Surrogate-model predictions

hexagonal copper(II) sulfide (0001) on cubic AuZn(111)
functional: ML-predicted r²SCAN+rVV10
work of separation: 1.51 J/m^2

1T-PdTe<sub>2</sub>(0001) on orthorhombic lead(II) oxide (100)
functional: ML-predicted r²SCAN+rVV10
remark: this method failed a lab check: work of separation
work of separation: 0.36 J/m^2

monoclinic lanthanum niobate (010) on tetragonal zinc fluoride (100)
functional: ML-predicted r²SCAN+rVV10
work of separation: 0.82 J/m^2

strontium(001) on lithium gallate (010)
functional: ML-predicted r²SCAN+rVV10
remark: this method failed a lab check: a work of adhesion's change between two substrates
work of separation: 1.59 J/m^2

α-Al(111) on rhombohedral Bi<sub>2</sub>Te<sub>2</sub>Se(0001)
functional: ML-predicted r²SCAN+rVV10
remark: this method failed a lab check: work of separation
work of separation: 0.47 J/m^2

tetragonal Ir<sub>3</sub>Si(101) on hcp lutetium(0001)
functional: ML-predicted r²SCAN+rVV10
work of separation: 4.98 J/m^2

cubic Laves phase ZrW<sub>2</sub>(110) on orthorhombic scandium digermanide (021)
functional: ML-predicted r²SCAN+rVV10
work of separation: 4.05 J/m^2

cubic vanadium nitride (100) on MAX-phase Zr<sub>2</sub>InN(0001)
functional: ML-predicted r²SCAN+rVV10
work of separation: 3.76 J/m^2

cubic beryllium sulfide (110) on tetragonal InGaP<sub>2</sub>(112) [zincblende (110)]
functional: ML-predicted r²SCAN+rVV10
work of separation: 0.24 J/m^2

R-3c CaCO3(0001) on R-3m YOF(0001)
functional: ML-predicted r²SCAN+rVV10
work of separation: 0.64 J/m^2

tetragonal tantalum arsenide (103) on orthorhombic chrome carbide (001)
functional: ML-predicted r²SCAN+rVV10
work of separation: 3.23 J/m^2

orthorhombic V<sub>3</sub>B<sub>4</sub>(001) on tetragonal magnesium fluoride (100)
functional: ML-predicted r²SCAN+rVV10
remark: this method failed a lab check: work of separation
work of separation: 1.06 J/m^2

orthorhombic Nb<sub>3</sub>B<sub>4</sub>(001) on tetragonal tantalum arsenide (001)
functional: ML-predicted r²SCAN+rVV10
work of separation: 4.27 J/m^2

Pbcn Mo2C(010) on P63/mmc Tc(10-10)
functional: ML-predicted r²SCAN+rVV10
work of separation: 4.99 J/m^2

Pu2C3-type yttrium sesquicarbide (110) on half-Heusler lithium zinc phosphide (110)
functional: ML-predicted r²SCAN+rVV10
remark: this method failed a lab check: work of separation
work of separation: 1.84 J/m^2

Pnma GdScO3(100) on P4/nmm SnO(001)
functional: ML-predicted r²SCAN+rVV10
work of separation: 0.43 J/m^2